Surrogate-model predictions for real and hypothetical materials (not simulated directly).

Sn6AsRu4Se11 (F222) by ML-r2SCAN+rVV10 → shear modulus 41.6 GPa
Si8H7BrO (P3c1) by ML-r2SCAN+rVV10 → shear modulus 10.8 GPa
Na5NdO4 (Pmmn) by ML-r2SCAN+rVV10 → shear modulus 24.0 GPa
Ba15Al5Zn10Pt6 (C2/m) by ML-r2SCAN → shear modulus 12.6 GPa
Cu3Co3Te2O16 (P1) by ML-r2SCAN+U → shear modulus 76 GPa
Ba3Bi2As6 (P-4m2) by ML-r2SCAN+rVV10 → shear modulus 18.1 GPa
Zn7FeAl8Si8N24 (P1) by ML-r2SCAN → shear modulus 118 GPa
TaNbWPd (P4mm) by ML-r2SCAN → shear modulus 71 GPa